Learned estimates of DFT results for known or invented materials (not calculations)

formula  symmetry  case  functional  remark  result
Mg<sub>7</sub>Zn<sub>3</sub>  P6<sub>3</sub>mc  -  ML-DFT (r2SCAN)  -  predicted VBM–CBM gap 0.00 eV
Hf<sub>2</sub>Nb<sub>3</sub>Ga<sub>4</sub>  P2<sub>1</sub>  -  ML-DFT (r2SCAN)  -  free-carrier plasma frequency 2.37 eV
Pd<sub>3</sub>Rh<sub>2</sub>GeAl<sub>3</sub>(010) surface  Pcca  -  ML-DFT (r2SCAN)  -  workfunction 4.65 eV
RaZr2Ti2SiP2O16  P1  (101) surface  ML-r²SCAN+U  -  ionization potential (IP) 6.81 eV
Ni (111)–Li<sub>2</sub>O (111) interface  -  -  ML-r²SCAN+rVV10  this method failed a lab check  separation work 0.73 J/m2
FeGa<sub>2</sub>Si  P4<sub>2</sub>/mmc  -  ML-DFT (r2SCAN)  -  ΔH<sub>f</sub> 0.00 eV atom⁻¹
amorphous Si44Y23Sc20Ti13 oxide  -  -  an ML model of a learned potential  -  mass density ρ<sub>m</sub> 3.46 g/cm^3
Mn<sub>2</sub>CO<sub>4</sub>  C2/c  -  ML-DFT (r2SCAN)  -  bulk modulus B<sub>0</sub> 108 GPa
FeCu<sub>4</sub>Mo<sub>5</sub>Pt<sub>2</sub>W<sub>6</sub>  P-1  -  ML-DFT (PBEsol)  -  G-modulus 112 GPa
CsLiSe(201) surface  P4/nmm  from the bulk band edges  ML-DFT (r2SCAN)  -  ionization potential (IP) 3.67 eV
amorphous P35Sn25Ni20Mg20 oxide  -  -  ML-r²SCAN+rVV10  a learned potential made the glass  per-atom formation energy -2.28 eV atom⁻¹
TmPdH<sub>3</sub>  Pm-3m  -  ML-DFT (r2SCAN)  -  electron-phonon resistivity at 300 K 11.2 μΩ cm
KBaSnNbO<sub>6</sub>(110) surface  F-43m  -  ML-DFT (r2SCAN)  -  ionization potential (IP) 6.34 eV
amorphous Al<sub>2</sub>O<sub>3</sub>–Bi<sub>2</sub>O<sub>3</sub>–CaO (56.2 mol% Al<sub>2</sub>O<sub>3</sub>, 34.3 mol% Bi<sub>2</sub>O<sub>3</sub>, 9.5 mol% CaO)  -  -  ML-DFT (r2SCAN)  a learned potential made the glass  static dielectric constant ε<sub>0</sub> 14.7
VSbMn  C2/m  -  ML-DFT (r2SCAN)  -  bulk modulus B<sub>0</sub> 68 GPa
In<sub>0.875</sub>Al<sub>0.125</sub>As<sub>0.875</sub>P<sub>0.125</sub>/AlAs<sub>0.1875</sub>Sb<sub>0.8125</sub> heterostructure on a (001) InP substrate  -  -  ML-HSE06 + SOC  this method failed a lab check  valence band offset E<sub>v</sub>(In<sub>0.875</sub>Al<sub>0.125</sub>As<sub>0.875</sub>P<sub>0.125</sub>) − E<sub>v</sub>(AlAs<sub>0.1875</sub>Sb<sub>0.8125</sub>) -0.35 eV